# ML estimates (not simulated directly)

compound; space group; case; method; remark; result
film of Fe(111) [Im-3m] on ZnSiN₂(010) [Pna2₁]; -; -; ML-r2SCAN+rVV10 with HSE06 band edges; this method failed a lab check; Schottky barrier height for electrons 2.29 eV
Ti2RhIrAs2; Pm; Ge on As's site; ML-r2SCAN with HSE06 band edges; further charges may be stable; (0/1−) thermodynamic transition level above the valence band edge 0.00 eV
monoclinic zirconium phosphate sulfate; No. 9; -; ML-r2SCAN; -; electron band mass 9.6 m_e
triclinic Mo₆S (001); No. 2; -; ML-r2SCAN; -; work function φ 4.38 eV
monoclinic Ba₂Zn₂P₂O; No. 12; -; ML-r2SCAN; -; ε_∞ 7.77
UOs; Cmcm; (010) surface; ML-RPBE; -; sulfur adsorption energy calculated with the RPBE functional -2.19 eV
Zr₀.₈Si₀.₂S₂/GaN interface; -; -; ML-r2SCAN with hybrid band edges; "a learned potential made the glass; this method failed a lab check"; conduction-band offset ΔE_c (barrier for electrons) 0.93 eV
amorphous SiO2-HfO2-Al2O3 (molar ratio 46.9:38.9:14.3); -; -; ML-r2SCAN+rVV10; a learned potential made the glass; ρ 4.89 g/cc
orthorhombic dicalcium stannide (001); -; from the bulk band edges; ML-HSE06; -; ionization energy 2.73 eV
triclinic ScCr₂AgAs₄I₈O₈; No. 2; -; ML-r2SCAN+U; -; B_0 15.1 GPa
Ru(0001) [P6₃/mmc]/CoPt(001) [P4/mmm] interface; -; -; ML-r2SCAN+rVV10; this method failed a lab check; W_sep 5.32 J/m^2
Cs4Sn2Br3Cl9; Cmm2; at 300 K; ML-r2SCAN; -; κ_L (isotopically pure) 0.34 W/mK
LuW/Al₂O₃, with 7 O/nm² at the interface; -; -; ML-r2SCAN; a learned potential made the glass; rigid work of separation 2.97 J/m^2
trigonal Sc₄ZrN₂; No. 164; -; ML-r2SCAN; -; bulk resistivity at room temperature 53 μΩ cm
Si0.28125Ge0.71875/Si0.96875Ge0.03125 on Ge0.9Sn0.1(001); -; -; ML-HSE06+SOC; this method failed a lab check; conduction band step from Si₀.₂₈₁₂₅Ge₀.₇₁₈₇₅ to Si₀.₉₆₈₇₅Ge₀.₀₃₁₂₅ -0.59 eV
C15H8N2OS; P21; (101) surface, from the bulk band edges; ML-HSE06; -; ionization energy 5.97 eV
amorphous calcium-boron-oxygen-hydrogen (50 at.% Ca, 5 at.% B, 7 at.% O and 38 at.% H, 1.870 g/cm3); -; -; ML-r2SCAN+rVV10; a learned potential made the glass; energy of formation ΔE_f -0.87 eV/atom
monoclinic HfZr₂TiO₈; No. 10; neutral V_O, under oxygen-rich conditions; ML-r2SCAN+rVV10; -; defect formation enthalpy ΔH_f 5.97 eV
orthorhombic Tc₂TiSn₃ (001); No. 65; -; an ML model of the study of adsorption in HSE06 (starting from r2SCAN's structures); -; HSE06 adsorption energy of H₂O -0.60 eV
tetragonal DyAu₄Si₈ (111); No. 139; -; ML-r2SCAN; -; γ_surf 0.70 J/m^2
Ag(In) alloy at 600 K; -; -; ML-r2SCAN; -; free energy of solute segregation to grain boundaries -0.12 eV
AlAs/In₀.₁₂₅Ga₀.₈₇₅As₀.₅₆₂₅P₀.₄₃₇₅ heterojunction, pseudomorphic on GaAs(001); -; -; ML-HSE06+SOC; this method failed a lab check; conduction band step from AlAs to In₀.₁₂₅Ga₀.₈₇₅As₀.₅₆₂₅P₀.₄₃₇₅ 0.01 eV
orthorhombic CuFeO(AsO₄); No. 62; (001) surface plane, from the bulk band edges; ML-r2SCAN+U; -; ionization energy 6.77 eV
V; Im-3m; dilute Sn solute; ML-r2SCAN; -; solution energy relative to the elemental solute -0.46 eV